Surrogate-model predictions

* 4H-silicon carbide, (Ga_C + B_C) complex: estimated hybrid DFT (HSE06) binding energy E_b (neutral pair from neutral constituents, energy cost of separating the pair) 1.28 eV
* gallium phosphide (GaP), (Ta_Ga + Cd_Ga) complex: ML-estimated hybrid DFT (HSE06) binding energy E_b (Cd_Ga (q = -1) + Ta_Ga (q = +1) -> (Cd_Ga–Ta_Ga) (q = 0), energy cost of separating the pair) 0.46 eV
* α-alumina [#167], (H_i + Be_Al) complex: ML-predicted hybrid DFT (HSE06) binding energy E_b (Be_Al (q = +1) + H_i (q = +1) -> (Be_Al–H_i) (q = +2), energy cost of separating the pair) 0.38 eV
* silicon (Si), (Mn_i + Fe_i) complex: ML-predicted hybrid DFT (HSE06) binding energy E_b (Fermi energy at the valence band edge, energy cost of separating the pair) -0.17 eV